Machine-learning estimates, not calculations

Formula  Method  Remark  Work of separation [J/m^2]
cubic Cu(111) on top of tetragonal CuAlSe2(110)  estimated r2SCAN+rVV10  this method failed a lab check: work of separation  1.35
Pm-3m NdHg(110) on Pnma FeB(001)  estimated r2SCAN+rVV10  -  2.65